Machine-learning estimates, not calculations

Within ML-r2SCAN, Ta(Zn) diffusing via V(Zn) in the -2 charge state in ZnTe (zinc-blende) is found to have an energy barrier for diffusion (excluding formation) of 1.58 eV. O at an interstitial site immediately neighbouring Be on the In sublattice in bixbyite In2O3 (space group Ia-3) was studied in estimated HSE06 (remark: shallow levels aren't counted), where its transition level above valence band (+2/+1) equals 0.49 eV. Within estimated HSE06, substitutional C on the N sublattice paired with Ge on the B site in cubic BN is found to have a binding energy at E_F = the valence band's top of 0.28 eV. Within ML-estimated r2SCAN, Hf substituting Ru and migrating via a Ru vacancy in Ru (hcp) is found to have a long-range migration barrier of 2.48 eV. Within estimated r2SCAN, Re_Ti with a neighbouring V_Ti in TiSi2 (space group Fddd) (C54) is found to have a diffusion barrier of 4.71 eV. Te at a site normally held by Si paired with one B atom in place of a host Si atom at nearest-neighbour distance in 4H-SiC was studied in ML-HSE06, where its association energy for B_Si(-1) + Te_Si(+1) → B_Si–Te_Si(0) equals 0.75 eV. A complex of Au in place of one C atom and Sn substituting for C in diamond was studied in estimated HSE06 (remark: shallow levels aren't counted), where its (0/-1) level measured from the valence band maximum equals 2.09 eV. A single C interstitial and the Te_Ge substitutional defect side by side in diamond-cubic Ge (space group Fd-3m) was studied in ML-estimated HSE06, where its binding energy (positive if they attract) (Te_Ge(+2) + C_i(0) → Te_Ge–C_i(+2)) equals 0.46 eV. A complex of one Cr atom in an interstitial position and C at a site normally held by Sn at nearest-neighbour separation in α-SnO was studied in ML-estimated HSE06, where its binding energy (positive if they attract) (between neutral defects) equals 1.26 eV. Within ML-estimated r2SCAN, B atom at an interstitial site [+1] in quartz-type GeO2 is found to have a kinetic barrier to long-range diffusion of 1.76 eV. Within ML-predicted r2SCAN, Te_O bound to a nearest-neighbour O vacancy with charge +2 in TiO2 (space group I41/amd) (anatase) is found to have a rate-limiting migration barrier of 2.42 eV. Within estimated HSE06, the Y_Hf-V_Hf pair in monoclinic HfO2 is found to have a binding energy in the neutral charge state of 0.96 eV.